# Output of a DFT surrogate (not first-principles results)

O$_{11}$Sc$_{2}$Si$_{4}$ (120) [P$\bar{1}$], from the bulk band edges | ML-r2SCAN meta-GGA | valence band maximum below the vacuum level: 7.85 eV
Ag$_{2}$GeS$_{4}$Zn (01$\bar{1}$2) [P3$_{2}$21], from the bulk band edges | ML-r2SCAN meta-GGA | valence band maximum below the vacuum level: 6.07 eV
Mn$_{3}$O$_{8}$Zn$_{2}$ (302) [Pcca], from the bulk band edges | ML-r2SCAN+U | valence band maximum below the vacuum level: 7.29 eV
O$_{3}$Se (10$\bar{1}$1) [R$\bar{3}$], from the bulk band edges | ML-HSE06 hybrid DFT | valence band maximum below the vacuum level: 10.57 eV
Bi$_{2}$Ca$_{2}$Mg (10$\bar{1}$1) [P$\bar{3}$m1], from the bulk band edges | ML-HSE06 hybrid DFT | valence band maximum below the vacuum level: 3.36 eV
AlFeLa$_{2}$O$_{6}$ (11$\bar{2}$0) [R$\bar{3}$], from the bulk band edges | ML-r2SCAN meta-GGA | valence band maximum below the vacuum level: 6.14 eV
Al$_{2}$O$_{9}$Se$_{3}$ (10$\bar{1}$2) [P6$_{3}$/m], from the bulk band edges | ML-HSE06 hybrid DFT | valence band maximum below the vacuum level: 8.46 eV
YAsO4 [Cmcm], (010) surface, from the bulk band edges | ML-HSE06 hybrid DFT | valence band maximum below the vacuum level: 9.23 eV